Approximate values from a learned model for real and hypothetical materials (not first-principles results)

* hexagonal Ru<sub>7</sub>B<sub>3</sub>(10-10) on rock-salt KF(100): ML-r2SCAN+rVV10 with HSE06 band edges (remark: this method failed a lab check) n-type SBH 2.94 eV
* α-V<sub>2</sub>C(010) on cubic CaO(100), lattice match 2: ML-r2SCAN+rVV10 with HSE06 band edges (remark: this method failed a lab check) n-type SBH 1.14 eV
* hexagonal VB<sub>2</sub>(10-12) on monoclinic AlNbO<sub>4</sub>(001): ML-r2SCAN+rVV10 with HSE06 band edges (remark: this method failed a lab check) n-type SBH 0.68 eV
* fcc Pt(110) on orthorhombic BaZnOS(010): ML-r2SCAN+rVV10 with HSE06 band edges (remark: this method failed a lab check) n-type SBH 1.38 eV
* tetragonal TiAl<sub>3</sub>(101) on cubic CdS(111)A: ML-r2SCAN+rVV10 with HSE06 band edges (remark: this method failed a lab check) n-type SBH 0.20 eV
* hexagonal Pt<sub>2</sub>B(0001) on tetragonal Pr<sub>2</sub>O<sub>2</sub>Te(103): ML-r2SCAN+rVV10 with HSE06 band edges (remark: this method failed a lab check; 4f levels left out) n-type SBH 1.29 eV
* R-3m PtCoO2(0001) on Fm-3m LiBr(100): ML-r2SCAN+rVV10 with HSE06 band edges (remark: this method failed a lab check) n-type SBH 2.19 eV
* orthorhombic V<sub>2</sub>B<sub>3</sub>(010) on cubic ZnS(100): ML-r2SCAN+rVV10 with HSE06 band edges (remark: this method failed a lab check) n-type SBH 1.50 eV